Values estimated by a neural network for known or invented materials (not calculations).

Sc4YLa3O12 [Pm]
functional: ML-r2SCAN + SOC
r2SCAN Eg w/ SOC: 4.7 eV

AuLaS2 [R-3m]
functional: ML-r2SCAN + SOC
r2SCAN Eg w/ SOC: 2.3 eV

SnKCs3O4 [P2_1/c]
functional: ML-r2SCAN + SOC
r2SCAN Eg w/ SOC: 3.3 eV

C14H13N3O3 [Cm]
functional: ML-r2SCAN + SOC
r2SCAN Eg w/ SOC: 2.5 eV

S10H12I8N2Te [C2/c]
functional: ML-r2SCAN + SOC
r2SCAN Eg w/ SOC: 1.4 eV

Y3MgLaO7 [Cmme]
functional: ML-r2SCAN + SOC
r2SCAN Eg w/ SOC: 3.8 eV

CoNaCs2Cl6 [P-3m1]
functional: ML-r2SCAN + SOC
r2SCAN Eg w/ SOC: 1.6 eV

TaScYb2O6 [R3]
functional: ML-r2SCAN + SOC
r2SCAN Eg w/ SOC: 0.2 eV

Bi2Ba2O5 [P2_1/m]
functional: ML-r2SCAN + SOC
r2SCAN Eg w/ SOC: 2.4 eV

C30H24CdN4O8 [P-1]
functional: ML-r2SCAN + SOC
r2SCAN Eg w/ SOC: 2.6 eV

Ga2AuAgTe4 [P2_1/m]
functional: ML-r2SCAN + SOC
r2SCAN Eg w/ SOC: 0.1 eV

Hf2IrNaSe5 [Cmcm]
functional: ML-r2SCAN + SOC
r2SCAN Eg w/ SOC: 0.6 eV